Estimates, from a fitted model

# ML-estimated shear modulus [gigapascals]; ML-estimated mean atomic volume [Å³]; ML-estimated formation enthalpy [eV/atom]
La$_{4}$ZnZr: 16.8, 31.0, -0.14
CaC$_{2}$(ON)$_{2}$: 30.7, 11.25, -1.3
LaCu$_{4}$In$_{8}$: 37.2, 20.3, -0.22
SrDy2Ga2O7 (I4/mmm): 86, 12.18, -3.1
SbTe$_{3}$F$_{15}$: 10.3, 15.94, -2.2
La3Si6Pd20: 49.9, 16.15, -0.78
MgP$_{2}$ (P4$_{1}$2$_{1}$2): 24.2, 22.5, -0.53
ordered SrSi$_{1.5}$Ge$_{0.5}$O$_{5}$: 55, 12.81, -3.1
Gd$_{2}$Ce$_{2}$O$_{7}$: 76, 14.12, -3.8
FeBr$_{2}$F$_{12}$: 8.4, 15.11, -1.3
Hf$_{2}$AlC$_{0.4}$N$_{0.6}$: 111, 15.77, -1.0
Tl$_{2}$Ga$_{0.01}$Ge$_{0.99}$Se$_{3}$: 8.4, 29.0, -0.39
Eu0.9Ba0.1O: 52, 17.50, -3.1
PN: 59, 13.00, -0.02
Ni$_{4}$Sn$_{3}$Ge$_{2}$: 53, 16.14, -0.28
Er12Fe2.61In2.39: 31.1, 25.8, -0.29
MgNb$_{6}$BC$_{4}$ (P6$_{3}$/mmc): 143, 12.51, -0.64
nickel fluosilicate: 43.3, 11.08, -3.0
SrTb$_{2}$Co$_{2}$O$_{7}$: 81, 11.67, -2.7
selenium monoxide (SeO): 10.8, 18.76, -0.55
Ni$_{4}$Sb$_{2.71}$Sn$_{9.29}$: 38.5, 21.8, -0.21
BaAl2Sm2O7: 99, 12.22, -3.6
CaGe$_{2}$FeO$_{6}$: 49.3, 12.04, -2.2
Ba$_{2}$OsO$_{4}$ (I4/mmm): 58, 15.36, -2.3